Machine-learned estimates follow: all values approximate what the named method would give, and none is a calculation or measurement. Some random noise has been added.

In this work, the pair binding energy for tetragonal SrTiO3 with the Nb interstitial sitting right next to a single Pd interstitial (remark: all defects neutral) at the ML-estimated HSE06 level is 0.99 eV.
For a single Cl interstitial paired with one Co atom in place of a host Ti atom at nearest-neighbour distance in tetragonal SrTiO3 (remark: all defects neutral), we find the ML-estimated HSE06 binding energy to be 1.3 eV.
The table lists the ML-estimated HSE06 pair stabilization energy (energy saved by combining two neutral defects into a neutral complex) for CaF2 with W at a site normally held by Ca sitting right next to the F interstitial as 7.56 eV.
The short answer is that the ML-estimated HSE06 pair stabilization energy (energy saved by combining two neutral defects into a neutral complex) for Pd at an interstitial site next to the Sr-on-Zn substitution in zinc-blende ZnSe is about 0.95 eV.
Density functional theory with ML-estimated HSE06 puts the binding energy (drop in energy from two distant neutral defects to one neutral pair) for the Sc interstitial as a nearest neighbour of a single Pd atom replacing Mo in bulk 2H-MoS2 at 1.91 eV.
Within ML-estimated HSE06, the complex binding energy (sum of the two neutral formation energies minus that of the neutral pair) for S on the O sublattice with an interstitial Pd atom as its nearest neighbour in rock-salt MgO comes to 0.7 eV.
At the ML-estimated HSE06 level, the pair binding energy (energy of the isolated neutral defects minus that of the neutral pair) for substitutional Ca on the Zn site with a single Mn atom replacing Zn as its nearest neighbour in ZnO (P63mc) is 0.7 eV.
In the case of the 1NN complex of the Si_N substitutional defect with one W atom in place of a host B atom in bulk hexagonal BN, the neutral complex binding energy from ML-estimated HSE06 is about 2.4 eV.
The pairwise binding energy for the Ag interstitial directly beside an extra Hf atom between lattice sites in 3C-SiC (remark: all defects neutral), according to ML-estimated HSE06, is 2.5 eV.
Density functional theory with ML-estimated HSE06 puts the defect-pair binding energy (all species neutral, positive for attraction) for the Cl-on-O substitution immediately neighbouring a single B atom replacing Zn in wurtzite ZnO at about 1.0 eV.
Next is Mg on the Sr sublattice and the H interstitial side by side in tetragonal SrTiO3, where ML-estimated HSE06 puts the neutral-pair binding energy (positive when the pair is more stable than its separate neutral parts) at about 1.28 eV.
System: a complex of the Ge-on-In substitution and one Ti atom in place of a host In atom at nearest-neighbour separation in In0.5Ga0.5As, with In and Ga in alternate (001) planes (the real alloy is mostly random); functional: ML-estimated HSE06; binding energy (separated minus paired, all defects neutral): 0.1 eV.
Next is a pair of adjacent defects in monolayer WS2 comprising the N-on-S substitution and substitutional vanadium on the W site, where ML-estimated HSE06 puts the pair binding energy (neutral charge states, negative if unbound) at 1.0 eV.
If ML-estimated HSE06 is used for zinc-blende ZnS with the Pd interstitial sitting right next to the S_i defect (remark: all defects neutral), the resulting defect-pair binding energy is 2.1 eV.
Going by ML-estimated HSE06, the binding energy (cost of moving the two defects far apart, all species neutral) for Bi on the O sublattice adjacent to Sn at a site normally held by Zr in ZrO2 (P21/c) should be 0.7 eV.
Next is the nearest-neighbour pair of one Cu atom in place of a host Sn atom and the Pd interstitial in SnO (P4/nmm), where ML-estimated HSE06 puts the pair binding energy (neutral charge states, negative if unbound) at 1.05 eV.
